Neural-network predictions for materials that may not exist

formula & symmetry & system & theory & remark & result \\
\hline
Fe$_3$Si/GaAs(100) Schottky contact & - & - & ML-DFT (r2SCAN) & - & interfacial energy σ 2.1 J/m^2 \\
RbCd4P3 & R-3m & (10-14) surface & ML-r2SCAN+rVV10 & - & ionization energy 3.7 eV \\
Rh2P on O-terminated diamond(110) & - & - & ML-DFT (r2SCAN) & - & interfacial energy σ 1.1 J/m^2 \\
La$_2$Ni$_4$AuSe$_3$ & #99 & - & ML-r2SCAN, quasi-harmonic to first order & - & α$_V$/3 at 300 K (r2SCAN) 16 10⁻⁶/K \\
amorphous Sn28Si25Ni24Zn23 oxide & - & - & ML-DFT (r2SCAN) & a learned potential made the glass & low-frequency dielectric constant 11 \\
CuAlGeSe$_4$ & #156 & - & ML-r2SCAN+rVV10 & without LO-TO splitting & highest-frequency Γ mode without LO–TO splitting 360 cm^-1 \\
Al$_3$InSe$_6$ & #14 & interstitial In diffusion, ion charge: 3, path: the easiest & ML-HSE06 on a learned potential's paths & - & activation energy for migration 0.8 eV \\
ScBiSe & P4/nmm & - & ML-DFT (r2SCAN) & - & compression modulus 68 GPa \\
Sr$_4$NiSb$_3$O$_{12}$ & #229 & Ni–Sb exchange defect, charge: 0 & ML-r2SCAN+U & - & antisite pair formation energy (nearby sites) 0.9 eV \\
RbAu4In2 & Cmm2 & - & ML-DFT (r2SCAN) & - & bulk resistivity at room temperature 40 μΩ-cm \\
Ce$_4$RuO$_{10}$ & #139 & - & ML-DFT (r2SCAN) & - & average electron effective mass 12 m0 \\
Os(0001)–single-layer PdSe$_2$ interface & - & - & ML-r2SCAN+rVV10 & - & work of separation without relaxation 3.6 J/m^2 \\
melt-quenched amorphous 51.7Ta$_2$O$_5$-17.8Nb$_2$O$_5$-30.5TiO$_2$ (mol%) & - & - & ML-DFT (r2SCAN) & a learned potential made the glass & low-frequency dielectric constant 21 \\
MgSe(100)/PtP$_2$(100) junction & - & - & ML-r2SCAN+rVV10 & this method failed a lab check & work of separation (WoS) 0.9 J/m^2 \\
Zr$_2$Fe$_5$SnB$_2$ & #127 & (211) surface plane & ML-DFT (PBEsol) & - & E$_{surf}$ 2.6 J/m^2 \\
Zr2Ni2AlBi & I-42d & - & ML-r2SCAN+rVV10, quasi-harmonic to first order & - & α$_V$/3 at 300 K (r2SCAN) 8 10⁻⁶/K \\